Machine-learning estimates, not calculations

Fm-3m Rh(111) on I41/amd Zr9S2(001) / ML-r2SCAN+rVV10 / work of separation 5.2 J/m²
tetragonal NbAs(001) on top of monoclinic Sr2Ru3O10(10-1) / ML-r2SCAN+rVV10 / work of separation 4.6 J/m²
cubic LaMg(100) on top of tetragonal Ta2Ni(211) / ML-r2SCAN+rVV10 / work of separation 2.7 J/m²
Ir(111)/tugarinovite-structured WO2(111) / ML-r2SCAN+rVV10 (remark: this method has passed no lab check, and failed one on pairs that react) / work of separation 2.6 J/m²